Estimates for ideal, clean interfaces

a P3̄m1 Co₂AlSi₂(112̄0)/P4/mmm CoPt(001) junction was studied in estimated r2SCAN+rVV10, where its work of separation equals 4.21 J/m².

a R32 nickel subsulfide (213̄1)/Im3̄m tungsten(111) junction was studied in estimated r2SCAN+rVV10, where its work of separation equals 3.59 J/m².

P63/mmc AuSn(10-11) on Fm-3m PbS(100) was studied in estimated r2SCAN+rVV10 (remark: this method failed a lab check: work of separation), where its work of separation equals 0.76 J/m².

a Fd3̄m MgCu₂(111)/P3̄m1 lanthanum oxysulfide (0001) junction was studied in estimated r2SCAN+rVV10 (remark: this method failed a lab check: work of separation), where its work of separation equals 1.06 J/m².

Within estimated r2SCAN+rVV10, a Fdd2 gold(III) oxide (010)/P3₂21 silica(101̄0) junction is found to have a work of separation of 2.68 J/m².

Within estimated r2SCAN+rVV10, a Pm3̄m TiTc(110)/Im3̄m radium(100) junction is found to have a work of separation of 1.49 J/m².

a P6₃/mmc magnesium(101̄1)/P4₂/mnm magnesium fluoride (110) junction was studied in estimated r2SCAN+rVV10 (remark: this method failed a lab check: work of separation), where its work of separation equals 0.68 J/m².

Within estimated r2SCAN+rVV10, a P6/mmm vanadium diboride (101̄2)/P6/mmm yttrium disilicide (112̄0) junction is found to have a work of separation of 2.61 J/m².